Properties predicted by machine learning for known or invented materials.

At the ML-r²SCAN level, CoCr$_{2}$Se$_{4}$ (space group C2/m) shows a predicted band gap of 0.23 eV.
At the ML-r2SCAN+rVV10 level, Cmm2 V2MoO8(010) on R3m SnTe(11-20) (remark: this method failed a lab check) shows a work of separation of 0.78 J m-2.
At the ML-GGA-PBEsol level, LiMgAg (space group Cmcm) shows a modulus of rigidity of 20.8 GPa.
At the ML-r²SCAN level, a dilute Ga solute in Au (space group Fm-3m) shows an E$_{sol}$ relative to the pure solute element of -0.22 eV.
According to ML-G0W0 with spin-orbit coupling, Ca$_{2}$Zn$_{5}$Cd$_{5}$S$_{12}$ (space group P3m1) has a predicted band gap of 2.76 eV.
According to ML-r2SCAN+rVV10, Ba$_{2}$Ca$_{2}$Po$_{2}$Sb$_{2}$MoAu$_{2}$ (space group F$\bar{4}$3m) (at a temperature of 300 K) has a κ$_{L}$ (isotopically pure) of 0.70 W/mK.
At the ML-r²SCAN level, CaLaSc2B3O10 (space group Cm) shows a bulk elastic modulus of 132 GPa.
According to ML-r²SCAN, LuCu$_{6}$Ta$_{7}$O$_{22}$ (01$\bar{1}$2) (space group R$\bar{3}$) has a γ$_{surf}$ of 1.11 J m-2.
According to ML-r2SCAN+rVV10, a-Hf$_{0.53}$Ta$_{0.39}$Al$_{0.08}$O$_{2.16}$ (remark: a learned potential made the glass) has a Young's modulus (Y) of 125 GPa.
According to ML-r2SCAN+rVV10, amorphous Ti73Bi16W11 oxide (remark: a learned potential made the glass) has a Young's modulus (Y) of 95 GPa.
According to ML-r²SCAN, Fe3W2NiSi3 (space group I4mm) has a resistivity ρ at 300 K of 59 μΩ-cm.
According to ML-r2SCAN with HSE06 band edges, Ta on the Ti site (Ta$_\text{Ti}$) in TiO$_{2}$ (space group P2$_{1}$/c) (remark: further charges may be stable) has a (0/+1) level relative to the valence band maximum of 3.40 eV.